Rough figures, taken from calculations and perturbed at random

| Formula | Space group | Case | Method | Remark | Result |
|---|---|---|---|---|---|
| h-BN | - | N_B–O_N pair | approximate hybrid DFT (HSE06) | some electrons of N_B–O_N(-2) may be the host's own | (−1/−2) double acceptor level above the valence band 4.66 eV |
| alpha-quartz SiO2 | P3221 | Al on Si's site next to Al on Si's site | approximate hybrid DFT (HSE06) | - | (0/−1) acceptor level above the valence band 0.8 eV |
| HfZrO4 | Pc | Sc_Hf–Si_Hf pair, an ordered alloy | approximate hybrid DFT (HSE06) | - | (0/−1) acceptor level above the valence band 1.08 eV |
| monoclinic HfO2 | - | Ca_Hf–Zr_Hf pair | approximate hybrid DFT (HSE06) | the host may rearrange around Ca_Hf–Zr_Hf(0) | (0/−2) transition level above the valence band 0.88 eV |
| GaN | - | Ca_Ga–Fe_Ga pair | approximate hybrid DFT (HSE06) | - | (+1/0) donor level above the valence band 0.16 eV |
| monoclinic ZrO2 | - | F_O–Si_Zr pair | approximate hybrid DFT (HSE06) | - | (+1/−1) transition level above the valence band 4.95 eV |
| HfSiO4 | I41/amd | La_Hf–N_O pair | approximate hybrid DFT (HSE06) | - | (0/−1) acceptor level above the valence band 1.76 eV |
| AlN | - | Hf_Al–Ti_Al pair | approximate hybrid DFT (HSE06) | - | (0/−1) acceptor level above the valence band 5.14 eV |
| cubic Sc2O3 | Ia-3 | Al_Sc–N_O pair | approximate hybrid DFT (HSE06) | - | (+2/0) transition level above the valence band 2.11 eV |
| 4H-SiC | P63mc | boron replacing silicon neighboring vanadium replacing silicon | approximate hybrid DFT (HSE06) | - | (0/−1) acceptor level above the valence band 1.33 eV |
| InGaZnO4 | P2/m | Zn on Ga's site next to interstitial H, an ordered alloy | approximate hybrid DFT (HSE06) | - | (+1/0) donor level above the valence band 0.69 eV |
| wurtzite BeO | P63mc | vacancy of Be next to a vacancy of Be | approximate hybrid DFT (HSE06) | v_Be–v_Be can rearrange into a lower defect | (0/−1) acceptor level above the valence band 1.85 eV |
| β-Ga2O3 | C2/m | Hf_Ga–Mg_Ga pair | approximate hybrid DFT (HSE06) | - | (+1/0) donor level above the valence band 0.85 eV |
| zinc-blende SiGe | F-43m | As_Si–C_Si pair, an ordered alloy | approximate hybrid DFT (HSE06) | As_Si–C_Si(+1) can rearrange into a lower defect; at or just beyond a band edge in HSE06 | (+1/0) donor level above the valence band 0.73 eV |
| 2H-MoS2 | P63/mmc | F_S–P_S pair | approximate hybrid DFT (HSE06) | - | (0/−1) acceptor level above the valence band 1.19 eV |